Estimates, from a fitted model

# ML-estimated average atomic volume [Å³ per atom]; ML-estimated enthalpy of formation [eV/atom]
LiH<sub>2</sub>NpO<sub>4</sub>: 10.5, -2.3
TmLu<sub>2</sub>CrPo<sub>2</sub>Pb<sub>5</sub>: 28, -0.48
PuMoBrS5 (P21/c): 24, -1.1
UNi<sub>2</sub>Ge<sub>3</sub>: 16.1, -0.48
U<sub>2</sub>Sn<sub>7</sub>Pt: 25, -0.43
YC<sub>0.96</sub>U<sub>0.04</sub>I: 25, -1.0
KNpHSe<sub>2</sub>O<sub>8</sub>: 15.2, -1.7
CuU(PO<sub>4</sub>)<sub>2</sub>: 13.2, -2.6
UMnGe: 18.2, -0.42
S<sub>2</sub>U<sub>2</sub>Br<sub>2</sub>O<sub>17</sub>: 15.9, -1.6
Th4H7NO2IBr: 15.9, -1.7
NpClO5: 16.6, -1.6
Cs2U2B12O23F6: 13.5, -2.9
Cs5ThF9: 24, -3.5
Tm6UO12 (R-3): 13.7, -3.9
UAgP<sub>2</sub>H<sub>2</sub>TlO<sub>8</sub>: 13.6, -2.1